Estimates for ideal, clean interfaces

ML-r2SCAN+rVV10 predicts that a SrSnO3(010) (Pnma)/SrS2(112) (I4/mcm) junction has an ideal work of separation of 1.36 J m⁻².
ML-r2SCAN+rVV10 predicts that a WC(10-10) (P-6m2)/Cu2CdSiTe4(001) (I-42m) junction (remark: this method failed a lab check: work of separation) has an ideal work of separation of 1.04 J m⁻².
ML-r2SCAN+rVV10 gives a PbF2(110) (Fm-3m)/AgGaS2(101) (I-42d) junction an ideal work of separation of 0.67 J m⁻².
ML-r2SCAN+rVV10 gives CuAu(101) on CaCO3(10−14) (calcite structure) (remark: this method failed a lab check: a work of adhesion's change between two substrates) an ideal work of separation of 0.64 J m⁻².
ML-r2SCAN+rVV10 predicts that a LaRu2(100) (Fd-3m)/NbTe2(20-1) (C2/m) junction has an ideal work of separation of 1.7 J m⁻².
ML-r2SCAN+rVV10 gives a GaSb(110) (F-43m)/GdGaO3(100) (Pnma) junction an ideal work of separation of 0.53 J m⁻².
ML-r2SCAN+rVV10 predicts that a Pd7Se4(010) (P2_12_12)/WC(10-10) (P-6m2) junction has an ideal work of separation of 2.53 J m⁻².
ML-r2SCAN+rVV10 gives a TiSi2(111) (Fddd)/Ba2ZnAs2(010) (Ibam) junction (remark: this method failed a lab check: work of separation) an ideal work of separation of 0.89 J m⁻².